Approximate values from a learned model for known or invented materials (not calculations)

According to ML-r²SCAN+rVV10 with HSE06 band edges, ML GaS/CuZn(110) (remark: this method failed a lab check) has an n-type SBH of 0.9 eV.
According to ML-r²SCAN+rVV10 with HSE06 band edges, ML GeS/CoSi2(110) (remark: this method failed a lab check) has an n-type SBH of 1.2 eV.
At the ML-r²SCAN+rVV10 with HSE06 band edges level, ML HfS2/Ni(111) (remark: this method failed a lab check) shows an n-type SBH of 0.4 eV.
According to ML-r²SCAN+rVV10 with HSE06 band edges, ML GeS/Ga(010) (remark: this method failed a lab check) has an n-type SBH of 1.0 eV.
According to ML-r²SCAN+rVV10 with HSE06 band edges, ML PbI2/In(001) (remark: this method failed a lab check) has an n-type SBH of -0.2 eV.
According to ML-r²SCAN+rVV10 with HSE06 band edges, monolayer GaSe on NbSe2 (remark: this method failed a lab check) has an n-type SBH of 2.2 eV.
At the ML-r²SCAN+rVV10 with HSE06 band edges level, ML PdSe2/NiSi2(111) (remark: this method failed a lab check) shows an n-type SBH of 1.0 eV.
According to ML-r²SCAN+rVV10 with HSE06 band edges, ML arsenene/Pt(111) (remark: this method failed a lab check) has an n-type SBH of 0.9 eV.